ML estimates for known or invented materials (not calculations)

crystal  symmetry  theory  maximum plasma frequency [eV]
Fe$_{2}$Ni$_{3}$Rh  Cmmm  ML-DFT-r2SCAN  5.6
MgSc7Sn8Pd16  R3m  ML-DFT-r2SCAN  4.1
Hf2AlMo3O6  Pm  ML-DFT-r2SCAN  4.1
AgRh$_{2}$Ta$_{3}$  P4/mmm  ML-DFT-r2SCAN  6.1
H$_{5}$PtY  C2/c  ML-DFT-r2SCAN  2.7
La$_{3}$Pt$_{8}$SrY  R3m  ML-DFT-r2SCAN  3.0
Sn2VO5  Pmma  ML-r2SCAN+U  1.9
Ag$_{3}$FePd$_{4}$  I4/mmm  ML-DFT-r2SCAN  5.3
Pd$_{8}$PtSb$_{2}$  C2/m  ML-DFT-r2SCAN  4.2
La$_{8}$Mg$_{2}$RhSr  P2$_{1}$/m  ML-DFT-r2SCAN  2.0
La$_{6}$Ta$_{5}$  C2/m  ML-DFT-r2SCAN  2.7
Al6Zn2TaS3  C2/m  ML-DFT-r2SCAN  4.6